According to ML-r2SCAN+rVV10, the interface between ruthenium(0001) and VSi-terminated A15-structured trivanadium silicide (001) (remark: this method failed a lab check) has a contact angle of 53 °.

According to ML-r2SCAN+rVV10, the interface between aluminum(001) and zirconia(−111) (baddeleyite type) (remark: this method failed a lab check) has a contact angle of 94 °.

At the ML-r2SCAN+rVV10 level, Ag(111) on Ta-ended TaB2(0001) (aluminium diboride structure) (remark: this method failed a lab check) shows a contact angle of 0 °.

According to ML-r2SCAN+rVV10, Au(001) on YTaO4(−111) (M′-fergusonite structure) (remark: this method failed a lab check) has a contact angle of 123 °.